Predictions of a model fitted to DFT (not first-principles results)

Within ML-r²SCAN+rVV10, Si-Al-B-Zn-O glass (cation ratio Si:Al:B:Zn = 59:22:12:7) (remark: a learned potential made the glass) is found to have an average number of nearest neighbors per cation of 3.91.
Within ML-r2SCAN meta-GGA, calcium nickel germanide (CaNiGe) in P6_3/mmc is found to have a reflectivity (450 nm) of 50.6 %.